Machine-learned estimates follow: all values approximate what the named method would give, and none is a calculation or measurement. Some random noise has been added.

The ML-predicted DFT (r2SCAN) data give the work of separation for an interface holding C at an areal density of 12.9 nm^-2 between Nb(110) and wurtzite-structured GaN(10-10) (remark: not checked against measurements) as 1.3 J/m^2.
What does ML-predicted r2SCAN+rVV10 give for the work of separation (relaxed separated slabs minus the joined interface, per unit area, with the impurity on its preferred side) of the Ni(111)/Al2O3(100) (β-gallia type) interface after the addition of 12.3 atoms of F per square nanometre (remark: this method failed a lab check: a work of adhesion's change between two substrates)? 0.70 J/m^2.
Result for a film of Ca(111) on aluminium diboride-structured ScB2(10-11) with Mg at 7.2 atoms per nm² at the interface (remark: not checked against measurements), ML-predicted DFT (r2SCAN) level, work of separation (relaxed separated slabs minus the joined interface, per unit area, with the impurity on its preferred side): 0.92 J/m^2.
The ML-predicted DFT (r2SCAN) data give the work of separation (relaxed separated slabs minus the joined interface, per unit area, with the impurity on its preferred side) for the Pt(001)-on-orthorhombic perovskite-structured SrHfO3(001) interface carrying a sheet density of 9.6e14 C atoms per cm² (remark: not checked against measurements) as about 1.1 J/m^2.
System: the Al(111)/HfO2(101) (tetragonal zirconia type) boundary decorated with 1.3e15 atoms/cm² of C (remark: not checked against measurements); functional: ML-predicted DFT (r2SCAN); interfacial work of separation: 1.6 J/m^2.
For the film-substrate work of separation (including relaxation, with the impurity remaining on the surface where it is more stable) of a layer of Pd(001) on a substrate of Sr-ended orthorhombic perovskite-structured SrHfO3(101) with C at a dose of 1.1e15 cm^-2 sandwiched between them (remark: not checked against measurements), ML-predicted DFT (r2SCAN) yields 1.0 J/m^2.
ML-predicted DFT (r2SCAN) puts the relaxed separation energy per unit area for Al(001)/orthorhombic perovskite-structured LaScO3(100) with P at a coverage of 1/3 ML between film and substrate (remark: not checked against measurements) at 1.07 J/m^2.
The relaxed work of adhesion for the RuAl(110)/ζ-Fe2N-structured W2C(111) interface with Cr at 0.62 monolayer coverage (remark: this method has passed no lab check, and failed one on pairs that react), according to ML-predicted r2SCAN+rVV10, is 4.7 J/m^2.
ML-predicted r2SCAN+rVV10 relaxed adhesion energy (work per area to split the interface, minimized over which surface keeps the impurity) for the TiAl(101)-on-CrB-structured TaB(111) interface carrying P at 9.2 atoms per nm² (remark: this method has passed no lab check, and failed one on pairs that react): 2.29 J/m^2.
This section concerns Sr-ended orthorhombic perovskite-structured SrHfO3(101) coated with Ce(111), with H at a dose of 3.8e14 cm^-2 at the boundary (remark: not checked against measurements), whose relaxed separation energy per unit area in ML-predicted DFT (r2SCAN) is 1.4 J/m^2.
Entry for the interface between TiN(001) and BaO-ended cubic perovskite-structured BaTiO3(001) containing an amount of S equivalent to 0.17 ML (remark: not checked against measurements): ML-predicted DFT (r2SCAN) relaxed film-substrate work of separation = 0.5 J/m^2.
Question: For a film of Ag(111) on SiO2(111) (α-cristobalite type) with H at 1/3 monolayer coverage at the interface (remark: not checked against measurements), what is the impurity-modified work of separation in ML-predicted DFT (r2SCAN)? Answer: 0.40 J/m^2.
Based on ML-predicted DFT (r2SCAN), the relaxed work of separation for the Pb(001)/MnP-structured NiSi(011) junction incorporating 1.2e15 B atoms per square centimetre (remark: not checked against measurements) is estimated at 0.7 J/m^2.
